Surrogate-model predictions for real and hypothetical materials.

Task: estimate the ML-HSE06 result for Cr3Gd8O8 (space group C2/m, No. 12).
Answer: estimated VBM–CBM gap 0.0 eV

Task: estimate the ML-r2SCAN result for Ga6MoO12 (space group R3, No. 146).
Answer: isotropic average of the lattice thermal conductivity tensor at 300 K without isotopic disorder (phonon Boltzmann equation, r2SCAN meta-GGA) 3.1 W/(m K)

Q: What does ML-r2SCAN+rVV10 give for CaMg2As2(0001) on a SiC2N4(110) substrate (remark: this method failed a lab check)?
A: The work of separation W_sep is 0.5 J/m^2.

Q: What does ML-r2SCAN+rVV10 with HSE06 band edges give for I41md TaAs(101) on I41/amd HfSiO4(101) (remark: this method failed a lab check)?
A: The E_c − E_F at the interface is 3.7 eV.

Task: estimate the ML-r2SCAN result for a neutral silicon vacancy defect in Si4Zr3 (space group R-3, No. 148) (Si-rich).
Answer: formation energy 1.1 eV

Task: estimate the ML-r2SCAN result for a (02-21) slab of CrIr2Pd (space group R-3m, No. 166).
Answer: electron work function 4.9 eV

Task: estimate the ML-r2SCAN result for O15Pb9SnTi2 (space group Fdd2, No. 43) (remark: without LO-TO splitting).
Answer: highest optical phonon frequency at Γ 748 cm^-1

Task: estimate the ML-r2SCAN+rVV10 result for a (001) slab of CeLaNa2Se4 (space group P2/m, No. 10) (from the bulk band edges).
Answer: ionization energy 2.8 eV

Task: estimate the ML-r2SCAN+rVV10 with HSE06 band edges result for Ag3PSe4(010) deposited on BeTe(110).
Answer: valence band discontinuity ΔE_v (positive if higher in the film) -0.5 eV

Task: estimate the ML-DD-RSH-CAM result for fluorine incorporated on the oxygen sublattice in Bi2OS2 (space group P4/nmm, No. 129) (remark: further charges may be stable).
Answer: (+1/0) donor level above the valence band 1.2 eV

Task: estimate the ML-HSE06 with spin–orbit coupling result for the In0.3125Al0.6875As0.5Sb0.5/Al0.5625Ga0.4375Sb heterojunction, strained to InAs (001) (remark: this method failed a lab check).
Answer: valence band discontinuity ΔE_v (positive if higher in the first layer) -0.3 eV

Q: What does ML-HSE06 give for Ge7N8 (space group Cm, No. 8)?
A: The electronic dielectric constant is 5.1.